Machine-learning estimates, not calculations

| Crystal | Method | Remark | Work of separation [J m-2] |
|---|---|---|---|
| Nb (110) bonded to Li2O (111) | ML-r²SCAN+rVV10 | this method failed a lab check: a work of adhesion's change between two substrates | 0.66 |
| tetragonal BaCu2O2 (100)/orthorhombic K2SO4 (100) junction | ML-r²SCAN+rVV10 | - | 0.73 |
| orthorhombic Sb2S3 (101)/rhombohedral LaAlO3 (11-20) junction | ML-r²SCAN+rVV10 | - | 0.54 |
| P63/mmc Pr(0001) on P42/mnm SnO2(110) | ML-r²SCAN+rVV10 | this method failed a lab check: work of separation | 3.3 |